Machine-learning estimates, not calculations

Formula	Space group	System	Theory	Migration barrier [eV]
SiC	P6$_{3}$mc	silicon-vacancy-assisted migration of silicon-site molybdenum, 4H, 1+ charge state	ML-predicted hybrid DFT (HSE06)	5.91
ZrO$_{2}$	P2$_{1}$/c	Re$_{i}$ diffusion, monoclinic, 4+ charge state	ML-estimated hybrid DFT (HSE06)	2.63
ZnTe	F$\bar{4}$3m	Pd$_{i}$ diffusion, zinc-blende, 1+ charge state	ML-predicted DFT (r2SCAN)	0.29